Compound	Symmetry	Case	Theory	Remark	Result
monoclinic Ba3As14 (010)/cubic lead sulfide (110)	-	-	ML-r2SCAN+rVV10	this method failed a lab check	work of separation 0.44 J/m²
LaAlCO	R3m, no. 160	(11-20)-oriented surface	ML-r²SCAN	-	surface energy 1.12 J/m2